In place of calculations or measurements, all entries below give a machine-learned model's estimate of what the named method would yield. Some random noise has been added.

If surrogate r²SCAN is used for the PtSn/Si (110) interface with an extra Nb atom between lattice sites (remark: an idealized interface), the resulting interfacial dopant segregation energy is -1.9 eV.
If surrogate HSE06 is used for Ru on Zr's site next to interstitial vanadium in ZrSiO4 (I41/amd), the resulting pairing energy for neutral pair from neutral constituents (energy cost of separating the pair) is about 8.0 eV.
As for TiN (001) bonded to TiO2-ended SrTiO3 (001) with Ti at an areal density of 5.3 nm^-2 in between (remark: not checked against measurements), the separation energy per unit area (after relaxation, impurity kept on the side that minimizes the energy) with surrogate r²SCAN comes out at 1.3 J/m2.
We report the surrogate r2SCAN+rVV10 relaxed separation energy per unit area for the Co (0001)/Y2SiO5 (-111) stack with 5.3 S atoms per square nanometre between the layers (remark: this method failed a lab check: a work of adhesion's change between two substrates) as 0.61 J/m2.
